Predictions of a model fitted to DFT for materials that may not exist

When the (100) surface of Tl3NbS4 (I-43m) is calculated with ML-r²SCAN+rVV10, the IP is 6.14 eV. We ran ML-r²SCAN+rVV10 on the (100) surface of As3O7 (Pnma) and found that its IP is 8.36 eV. We ran ML-r²SCAN+U on the (112) surface of ZnSeO4 (zinc selenate) (Cmcm) (from the bulk band edges) and found that its IP is 8.46 eV. We ran ML-r²SCAN+rVV10 on BaLuIn3Br10 (P2221) and found that its valence-band hole effective mass is 3.00 mₑ. We ran ML-r²SCAN+rVV10 on I4/mmm OsAl2(101) on Ama2 Sr2SnS4(100) (remark: this method failed a lab check) and found that its ideal work of separation (W_sep) is 1.32 J/m2. When La3Cu4Ga2 (C2/m) is calculated with ML-r²SCAN, from the Fermi surface, the average plasma frequency ω_p is 3.22 eV. When the interface of In0.0625Ga0.9375As with Cd0.0625Mg0.9375S0.5625Se0.4375 on GaAs(001) is calculated with ML-HSE06 + SOC (remark: this method failed a lab check), the conduction band offset ΔE_c (positive if lower in the first layer) is 0.46 eV. We ran ML-DFT-HSE06 on Ca2MgMnSe4 (P4/mmm) and found that its clamped-ion dielectric permittivity ε(∞) is 6.04. We ran ML-r²SCAN+U on Ag2MnTeO6 (P6322) and found that its conduction-band effective mass is 0.89 mₑ. We ran ML-DFT-PBEsol on Mg4PdRh (I422) and found that its resistivity ρ at 300 K is 9.9 uOhm cm. We ran an ML model of a dielectric-dependent hybrid + SOC on the interface of Sr0.5Ca0.5Zr0.75Sn0.25O3 with Ba0.5Sr0.5HfO3 on Ba0.5Sr0.5Zr0.75Sn0.25O3(001) (remark: this method failed a lab check) and found that its conduction band offset ΔE_c (positive if lower in the first layer) is -0.10 eV. We ran ML-DFT-r2SCAN on 47.1Al2O3–38.2MgO–14.7SiO2 glass (mol%) (remark: a learned potential made the glass) and found that its form. energy is -3.04 eV atom⁻¹. We ran ML-DD-RSH-CAM on the Sn_Ga defect in BaGa2Si2O8 (C2/c) (remark: further charges may be stable) and found that its (0/-) thermodynamic transition level above the valence band edge is 6.57 eV. We ran ML-r²SCAN+rVV10 on Ba2YFeO5 (Cmc21) and found that its isotopically pure average lattice thermal conductivity at 300 K (r2SCAN, BTE) is 3.3 W/(m K). We ran ML-DFT-r2SCAN on the (11-20) surface of SrCaMn6V8O24 (P3m1) and found that its γ_surf is 1.33 J/m2. We ran an ML model of a dielectric-dependent hybrid + SOC on the interface of AgSbO3 with PbTiO3 on Ba0.5Sr0.5Hf0.75Ti0.25O3(001) (remark: this method failed a lab check) and found that its conduction band offset ΔE_c (positive if lower in the first layer) is 1.81 eV. We ran ML-r²SCAN+rVV10 with HSE06 band edges on Cmmm Ta5B6(010) on Fm-3m NaCl(100) (remark: this method failed a lab check) and found that its E_c − E_F at the interface is 2.19 eV. We ran ML-r²SCAN with HSE06 band edges on the PdSn4/ZnSe(001) metal-semiconductor junction (remark: this method failed a lab check) and found that its E_c − E_F at the interface is 0.98 eV. When the interface of In0.5Ga0.5Sb with Al0.0625Ga0.9375Sb on InAs(110) is calculated with ML-HSE06 + SOC (remark: this method failed a lab check), the conduction band offset ΔE_c (positive if lower in the first layer) is 0.11 eV. When Si0.73Zr0.14Ca0.13O0.858N0.674 glass is calculated with ML-r²SCAN with HSE06's shift (remark: a learned potential made the glass; this method failed a lab check), the predicted Tauc bandgap E_g is 3.95 eV. When the 4H-type SiC(11−20)/TiAl(101) interface is calculated with ML-r²SCAN+rVV10 with HSE06 band edges, the E_c − E_F at the interface is 1.31 eV. We ran ML-r²SCAN+rVV10 with HSE06 band edges on P63/mmc C(0001) on R-3m CuRhO2(01-12) (remark: this method failed a lab check) and found that its E_c − E_F at the interface is 1.20 eV. We ran ML-r²SCAN with HSE06 band edges on the F_O defect in K2TiO3 (potassium metatitanate) (Cmcm) (in the growth that favours it most) (remark: further charges may be stable) and found that its formation energy ΔE_f with the Fermi level at the center of the bandgap is -0.54 eV. We ran ML-DFT-r2SCAN on AlPt on amorphous Al2O3 with 7 O/nm² between them (remark: a learned potential made the glass; this method failed a lab check) and found that its effective gate work function φ_m,eff is 4.89 eV. When the Al2O3/Ti3Ta interface, interfacial oxygen 7 nm⁻² is calculated with ML-DFT-r2SCAN (remark: a learned potential made the glass; this method failed a lab check), the effective gate work function φ_m,eff is 3.72 eV. When TiTe2Ir3Se6 (Cm) is calculated with ML-r²SCAN+rVV10, the enthalpy of formation is -0.57 eV atom⁻¹. We ran ML-DFT-r2SCAN on amorphous SiO2/HfO2 with an oxide layer of 50% Ba and 50% Li (remark: a learned potential made the glass; this method failed a lab check; the HfO2 is largely crystalline) and found that its threshold voltage shift is -1.199 V. When amorphous CaGeO3 on GaN is calculated with ML-r²SCAN with hybrid band edges (remark: a learned potential made the glass; this method failed a lab check), the conduction band offset ΔE_c (positive if lower in the semiconductor) is 1.27 eV. When the Ru(10-10)/1L SnSe2 junction is calculated with ML-r²SCAN+rVV10 with HSE06 band edges (remark: this method failed a lab check), the E_c − E_F at the interface is 0.38 eV. When MgNbSb2OF11 (C2/m) is calculated with ML-DFT-HSE06, the predicted E_gap is 4.89 eV. We ran ML-r²SCAN and r²SCAN+rVV10 on Na2MnSe2 (Ibam) and found that its clamped-ion dielectric permittivity ε(∞) is 4.52. When 78.8SnO2–12.7In2O3–5.5Ga2O3–3Bi2O3 glass (mol%) is calculated with ML-r²SCAN+rVV10 (remark: a learned potential made the glass), the energy of formation from the elements is -1.77 eV atom⁻¹.